| Crystal | Theory | Remark | Result |
|---|---|---|---|
| rhombohedral TlBiTe₂(0001)/cubic Ge(111) junction | ML-r2SCAN+rVV10 | this method failed a lab check | W_sep 0.74 J/m^2 |
| GaAs₀.₃₁₂₅Sb₀.₆₈₇₅/In₀.₇₅Al₀.₂₅As₀.₃₇₅P₀.₆₂₅ heterostructure on a (001) GaSb substrate | ML-HSE06 with spin–orbit coupling | this method failed a lab check | valence band lineup (GaAs₀.₃₁₂₅Sb₀.₆₈₇₅ measured from In₀.₇₅Al₀.₂₅As₀.₃₇₅P₀.₆₂₅) 0.68 eV |